crystal  symmetry  case  functional  result
AlF3(01−12) (rhombohedral trifluoride type)/Be(0001) interface  -  -  ML-r2SCAN+rVV10 with HSE06 band edges  n-type SBH 2.5 eV
monoclinic Ca2Cu2HfO5(10-1) surface  C2/m  from the bulk band edges  ML-HSE06  ionization energy 5.1 eV